Estimated by a model fitted to DFT

{"formula": "α-Al2O3", "case": "one Fe atom in place of a host Al atom immediately neighbouring a vacancy left by a missing Al atom", "xc": "ML-estimated HSE06", "remark": "shallow levels aren't counted", "thermodynamic +1/0 level above the valence band [eV]": 0.97}
{"formula": "monoclinic HfO2", "sg": "P21/c", "case": "Ba on Hf's site next to interstitial Na", "xc": "surrogate HSE06", "binding energy (positive if they attract) (between neutral defects) [eV]": 4.42}
{"formula": "4H-SiC", "case": "nearest-neighbour pair of the Na_i defect and one K atom in an interstitial position", "xc": "estimated HSE06", "binding energy (Fermi level at the conduction band's bottom) [eV]": 0.01}
{"formula": "wurtzite GaN", "sg": "P63mc", "case": "Fe on Ga's site next to Nb on Ga's site", "xc": "estimated HSE06", "stabilization energy of the pair in Fe_Ga(-1) + Nb_Ga(0) → Fe_Ga–Nb_Ga(-1) [eV]": 0.38}